# Surrogate-model predictions for materials that may not exist (not calculations)

Formula  Space group  Method  Result
trigonal Y3Cu4In4  No. 164  ML-r²SCAN  plasma frequency 3.93 eV
monoclinic Er2Zr3V5Fe3Sn4  No. 3  ML-r²SCAN  plasma frequency 1.54 eV
orthorhombic Zr7Ir2Se2  No. 44  ML-r²SCAN  plasma frequency 2.63 eV
monoclinic Ti4Nb16In15Rh5  No. 15  ML-r²SCAN  plasma frequency 1.79 eV
monoclinic Ag3Sn2Te4  No. 15  ML-r²SCAN+rVV10  plasma frequency 2.25 eV
monoclinic La5Ni5Cu2  No. 12  ML-r²SCAN  plasma frequency 2.65 eV
Cr2Ag2Zn  P4/mbm  ML-r²SCAN  plasma frequency 3.28 eV
triclinic Ge2C5Ga  No. 1  ML-r²SCAN  plasma frequency 3.42 eV
hexagonal LaZrIn6  No. 187  ML-r²SCAN  plasma frequency 3.98 eV
Sc4Al2ZnGa6Co3  Cm  ML-r²SCAN  plasma frequency 2.88 eV
trigonal Sc2TaC2  No. 164  ML-r²SCAN  plasma frequency 3.40 eV
tetragonal SrSc4P2  No. 136  ML-r²SCAN  plasma frequency 1.81 eV
YSc2NiCu2In3  Amm2  ML-r²SCAN  plasma frequency 3.55 eV
cubic TiNb3C3  No. 217  ML-r²SCAN  plasma frequency 2.66 eV
tetragonal Sr2CuZn3Pt4  No. 115  ML-r²SCAN  plasma frequency 3.97 eV
hexagonal BaAgGe  No. 187  ML-r²SCAN, from the Fermi surface  mean plasma frequency 3.71 eV
cubic ScLiNi4  No. 216  ML-r²SCAN  plasma frequency 3.65 eV
orthorhombic Fe2Ni2Ir  No. 47  ML-r²SCAN  plasma frequency 4.63 eV
tetragonal WPd2Pt  No. 99  ML-r²SCAN  plasma frequency 6.37 eV
SrMgAg2Al2  P-3m1  ML-r²SCAN  plasma frequency 5.43 eV
monoclinic Mg4PtAg  No. 12  ML-r²SCAN  plasma frequency 6.63 eV
hexagonal NbScZn  No. 194  ML-r²SCAN  plasma frequency 3.31 eV
rhombohedral Ca2Ga2Se  No. 166  ML-r²SCAN+rVV10  plasma frequency 1.88 eV
orthorhombic Zn3Be  No. 63  ML-r²SCAN  plasma frequency 7.43 eV
Ta2Mn4Mo  R-3m  ML-r²SCAN  plasma frequency 1.81 eV
ZrSc3AlMoN3  Cmmm  ML-r²SCAN  plasma frequency 3.09 eV
tetragonal NbIr4Zn3  No. 123  ML-r²SCAN  plasma frequency 4.65 eV
rhombohedral Sc2SnTe  No. 155  an ML model of the bands' velocities (r²SCAN, with PBEsol's spin-orbit correction)  plasma energy in r2SCAN 1.96 eV
tetragonal ZrY3Mg4  No. 123  ML-r²SCAN  plasma frequency 2.66 eV
Y2SnGe  P21/m  ML-r²SCAN  plasma frequency 3.57 eV
cubic TiVFe  No. 225  ML-r²SCAN  plasma frequency 4.48 eV
orthorhombic Ca9Si2Ge4Rh6  No. 62  ML-r²SCAN  plasma frequency 1.92 eV